Estimated by a model fitted to DFT

compound; case; method; Eb ((Ga(Si)–vanadium(i))[-] from Ga(Si)[-] + vanadium(i)[0], positive = bound) [eV]
4H-CSi; complex formed by a substitutional Ga impurity at the Si site and vanadium at an interstitial site; ML-HSE06; 0.27